Surrogate-model predictions

Crystal, Symmetry, System, Method, Remark, Result
4H-SiC, -, La_C-Ti_Si complex, ML-HSE06, shallow levels aren't counted, transition level above valence band (+1/0) 1.61 eV
α-Al2O3, -, nearest-neighbor pair of a W atom occupying an Al site and Sn in place of one Al atom, ML-HSE06, shallow levels aren't counted, -3/-4 ionization level above the VBM 8 eV
cubic InP, F-43m, interstitial Li beside Ga substituting for P, surrogate HSE06, shallow levels aren't counted, "+2/+1 level, VBM-referenced 0.21 eV"
diamond, -, Pt on C's site next to interstitial Cu, estimated HSE06, shallow levels aren't counted, transition level above valence band (-1/-2) 5.26 eV
monoclinic HfO2, -, Cr atom at an interstitial site beside Si at a Hf site, ML-predicted HSE06, shallow levels aren't counted, transition level above valence band (+1/0) 3.7 eV
zircon-type HfSiO4, -, 1NN complex of the Be-on-Hf substitution with a vacant Hf site, surrogate HSE06, shallow levels aren't counted, E(-2/-3) − E_VBM 2.33 eV
α-quartz SiO2, -, "nearest-neighbor pair of an extra, interstitial Li atom and substitutional Ca on the Si sublattice", ML-predicted HSE06, shallow levels aren't counted, thermodynamic charge transition level (+2/+1) from the valence band 0.35 eV
quartz-type GeO2, -, nearest-neighbor pair of a Co interstitial and Cl substituting for O, ML-HSE06, shallow levels aren't counted, "+2/0 level, VBM-referenced 3.97 eV"